Estimates, from a fitted model

Columns: ML-estimated unit-cell parameter a [angstroms]; ML-estimated thermal conductivity [W/(m K)]; ML-estimated Debye temperature [K]
Nb0.75V0.25O (Fm-3m, No. 225), 4.916 19.0 530
CePd5Sb (R-3, No. 148), 4.702 10.8 249
P5Pt12 (I4/m, No. 87), 7.88 10.8 203
Rb2Sn(AsO3)2 (P-3), 5.725 1.76 283
Cs1.6Na0.4Ca2Be3F12 (P213, No. 198), 9.79 1.44 339
TeAl2Pt5 (I4/mmm), 4.334 13.6 217
Cr1.25Sb0.75Te2.19S0.81 (R-3m, No. 166), 4.819 0.95 189
Sm1.8La0.2O3 (Ia-3, No. 206), 11.05 4.06 370